{"compound": "amorphous SiSrON (32.2 at.% Si, 10.7 at.% Sr, 20.5 at.% O and 36.5 at.% N)", "method": "ML-r2SCAN+rVV10", "remark": "a learned potential made the glass", "density ρ [g/cm^3]": 3.34}
{"compound": "amorphous Se-Ge-B (27 at.% Ge and 23 at.% B, balance Se)", "method": "ML-r2SCAN+rVV10", "remark": "a learned potential made the glass", "density ρ [g/cm^3]": 4.16}